{"formula": "Pca21 ZrO2(100) on P63mc ZnS(10-10) [4H polytype]", "xc": "ML-r²SCAN+rVV10 with HSE06 band edges", "valence band step from ZnS to ZrO2 [eV]": -2.19}
{"formula": "film of Sb(0001) on YF3(111)", "xc": "ML-r²SCAN+rVV10", "remark": "this method failed a lab check", "interfacial cleavage energy [J/m^2]": 0.26}
{"formula": "amorphous tantalum zirconium oxide (Zr/(Ta+Zr) = 0.06)", "xc": "ML-r²SCAN+rVV10", "remark": "a learned potential made the glass", "Young's modulus [GPa]": 94}
{"formula": "In5Y", "sg": "#71", "xc": "ML-r2SCAN", "estimated bandgap [eV]": 0.00}